Ta<sub>3</sub>Te<sub>2</sub> (I4/mmm, no. 139)
functional: ML-PBEsol
phonon-limited resistivity at 300 K: 32.8 μΩ cm

film of NiAl on SiGe(001)
functional: ML-r2SCAN
interface energy: 1.18 J/m²

Ca3ZnCd2Bi15 (P-4m2)
functional: ML-r2SCAN
energy of formation: -0.20 eV/atom

film of LaPd<sub>3</sub> on Ge(111)
functional: ML-r²SCAN with HSE06 band edges
remark: this method failed a lab check
electron barrier: 0.59 eV

Sn<sub>5</sub>Ba<sub>3</sub>KSbO<sub>16</sub> (P2<sub>1</sub>/m, no. 11)
functional: ML-r2SCAN
hole mass: 5.2 m_e

Si<sub>0.84</sub>Ta<sub>0.16</sub>O<sub>1.75</sub>N<sub>0.22</sub> glass
functional: ML-r2SCAN
remark: a learned potential made the glass
formation energy: -2.65 eV/atom

GaAl7N8 (Cm), neutral N vacancy, N-rich
functional: ML-r2SCAN
defect formation energy: 5.60 eV

Hf<sub>3</sub>NP (Cmcm, no. 63), (130)-oriented surface
functional: ML-BEEF-vdW, on RPBE's structures
adsorption energy of OH by BEEF-vdW: -2.28 eV

amorphous La50Hf47Ta3 oxide
functional: ML-r2SCAN
remark: a learned potential made the glass
static dielectric constant: 22.3

Ge<sub>26</sub>Sb<sub>18</sub>Te<sub>38</sub>S<sub>18</sub> glass (at.%)
functional: ML-r²SCAN+D3
remark: a learned potential made the glass
formation energy: -0.05 eV/atom

B<sub>2</sub>SnO<sub>5</sub> (Cmcm, no. 63)
functional: ML-r2SCAN
energy of formation: -2.20 eV/atom

Cr<sub>3</sub>Rb<sub>8</sub>O<sub>8</sub> (Pmmm, no. 47)
functional: ML-r²SCAN+rVV10
energy of formation: -1.75 eV/atom

a-SiO<sub>2</sub>/a-HfO<sub>2</sub> (oxide layer: 75% Th + 25% Nb)
functional: ML-r2SCAN
remark: a learned potential made the glass; this method failed a lab check; the HfO2 is largely crystalline
threshold shift: -0.289 V

Pb<sub>9</sub>RuCuO<sub>11</sub> (I-4m2, no. 119)
functional: ML-r²SCAN+rVV10
energy of formation: -1.13 eV/atom

Cs2PaSe3 (Cmcm)
functional: ML-r²SCAN+rVV10
static permittivity: 9.9

Sc3HfIr2 (Pmc21)
functional: ML-r2SCAN
plasma frequency: 2.18 eV

MgPtF6 (R-3), Pt on Mg's site
functional: ML-DD-RSH-CAM
remark: further charges may be stable
transition level above valence band (+1/0): 4.47 eV

Al<sub>12</sub>Si<sub>10</sub>Te<sub>27</sub>Se<sub>51</sub> glass (at.%)
functional: ML-r²SCAN+rVV10
remark: a learned potential made the glass
formation energy: -0.31 eV/atom

VIr3 on InGaAs2(110)
functional: ML-r²SCAN with HSE06 band edges
remark: this method failed a lab check
electron barrier: -0.13 eV

AlCdLi<sub>2</sub> (Pmma, no. 51), (001)-oriented surface
functional: ML-r2SCAN
surface energy: 0.70 J/m2

ordered Zn<sub>0.75</sub>Hg<sub>0.25</sub>Te (P-43m, no. 215)
functional: ML-r²SCAN+rVV10
mean lattice thermal conductivity with one isotope of each element at 300 K by the Boltzmann equation in r2SCAN: 3.10 W/(m K)

(TiO<sub>2</sub>)<sub>0.419</sub>(Al<sub>2</sub>O<sub>3</sub>)<sub>0.163</sub>(MgO)<sub>0.267</sub>(TeO<sub>2</sub>)<sub>0.151</sub> glass
functional: ML-r2SCAN
remark: a learned potential made the glass
static dielectric constant: 16.1

Ru<sub>2</sub>O<sub>7</sub>S (P-1, no. 2)
functional: ML-r²SCAN+rVV10
mean electron mass: 1.35 m_e

crystalline TaVN<sub>2</sub>/a-ZrO<sub>2</sub> interface, with 4.5 O/nm² at the interface
functional: ML-r2SCAN
remark: a learned potential made the glass; this method failed a lab check
effective work function: 4.68 eV